Machine-learning estimates, not calculations

monoclinic HfO2, Ca at a site normally held by Hf and the Fe_Hf substitutional defect side by side; estimated HSE06 (remark: shallow levels aren't counted); ε(-2/-3) referenced to the valence band edge 1.8 eV